Machine-learning estimates, not calculations

Within surrogate HSE, the F–Be complex (F_i–Be_C) in C (Fd-3m, #227) (remark: shallow levels aren't counted) is found to have a (−2/−3) triple acceptor level below the conduction band of 0.83 eV. Within ML-HSE, the Fe–Mo complex (Fe_i–Mo_Sn) in cassiterite (SnO2) (remark: shallow levels aren't counted) is found to have a (+4/+3) transition level above the valence band of 1.16 eV. Within ML-estimated HSE, Fe on Ga's site next to interstitial Ga in wurtzite GaN (P63mc) (remark: shallow levels aren't counted) is found to have a (+2/0) transition level above the valence band of 2.62 eV. Within ML-predicted HSE, interstitial vanadium diffusion in rhombohedral LaAlO3 (+5 charge state) is found to have a migration barrier of 2.63 eV. The Si–Cu complex (Si_Ge–Cu_Ge) in α-quartz GeO2 (P3121, #152) was studied in estimated HSE (remark: shallow levels aren't counted), where its (−2/−3) triple acceptor level above the valence band equals 4.04 eV. Ru-vacancy-assisted migration of Ru-site Ca in hcp Ru was studied in estimated r²SCAN, where its migration barrier equals 2.54 eV. Mo on C's site next to O on Si's site in 4H-SiC (P63mc) was studied in ML-HSE (remark: shallow levels aren't counted), where its (0/−1) acceptor level below the conduction band equals 0.71 eV. Within ML-HSE, the C–Nb complex (C_i–Nb_Hf) in monoclinic HfO2 is found to have an Eb (energy cost of separating the pair) for (Nb_Hf–C_i)^{+3} formed from Nb_Hf^{+1} + C_i^{+2} of 0.06 eV.